Rough figures, taken from calculations and perturbed at random

crystal	system	method	(+3/+1) level measured from the valence band maximum [eV]
monoclinic HfO2	substitutional C on the O sublattice	approximate HSE06	3.06